IrLa on amorphous Al2O3 with 2 O/nm² between them by ML-r2SCAN meta-GGA (remark: a learned potential made the glass; this method failed a lab check) => effective workfunction Φ_eff 3.31 eV
CaY/SiO2 interface by ML-r2SCAN meta-GGA (remark: a learned potential made the glass; this method failed a lab check) => effective workfunction Φ_eff 2.99 eV
crystalline HfTiC2/ZrO2 interface by ML-r2SCAN meta-GGA (remark: a learned potential made the glass; this method failed a lab check) => effective workfunction Φ_eff 4.59 eV
Nb3W/SiO2 interface by ML-r2SCAN meta-GGA (remark: a learned potential made the glass; this method failed a lab check) => effective workfunction Φ_eff 3.95 eV
AuRe on amorphous SiO2 by ML-r2SCAN meta-GGA (remark: a learned potential made the glass; this method failed a lab check) => effective workfunction Φ_eff 4.49 eV
Zr3Lu/ZrO2 interface by ML-r2SCAN meta-GGA (remark: a learned potential made the glass; this method failed a lab check) => effective workfunction Φ_eff 3.65 eV
BiLu/SiO2 interface by ML-r2SCAN meta-GGA (remark: a learned potential made the glass; this method failed a lab check) => effective workfunction Φ_eff 3.52 eV
Ba3Ag/SiO2 interface by ML-r2SCAN meta-GGA (remark: a learned potential made the glass; this method failed a lab check) => effective workfunction Φ_eff 2.82 eV
largely disordered Ca3Al/SiO2 interface by ML-r2SCAN meta-GGA (remark: a learned potential made the glass; this method failed a lab check) => effective workfunction Φ_eff 2.91 eV
crystalline IrSi/HfO2 interface, with 2 O/nm² at the interface by ML-r2SCAN meta-GGA (remark: a learned potential made the glass; this method failed a lab check) => effective workfunction Φ_eff 4.49 eV
largely disordered TaRu/ZrO2 interface, with 7 O/nm² at the interface by ML-r2SCAN meta-GGA (remark: a learned potential made the glass; this method failed a lab check) => effective workfunction Φ_eff 4.26 eV
largely disordered Ca3Ba/Al2O3 interface, with 4.5 O/nm² at the interface by ML-r2SCAN meta-GGA (remark: a learned potential made the glass; this method failed a lab check) => effective workfunction Φ_eff 3.09 eV
RhRu on amorphous HfO2 by ML-r2SCAN meta-GGA (remark: a learned potential made the glass; this method failed a lab check) => effective workfunction Φ_eff 4.50 eV
largely disordered PbTa/HfO2 interface by ML-r2SCAN meta-GGA (remark: a learned potential made the glass; this method failed a lab check) => effective workfunction Φ_eff 4.01 eV
crystalline ZrIr/Al2O3 interface, with 4.5 O/nm² at the interface by ML-r2SCAN meta-GGA (remark: a learned potential made the glass; this method failed a lab check) => effective workfunction Φ_eff 4.07 eV
Ti3Al/HfO2 interface, with 2 O/nm² at the interface by ML-r2SCAN meta-GGA (remark: a learned potential made the glass; this method failed a lab check) => effective workfunction Φ_eff 3.64 eV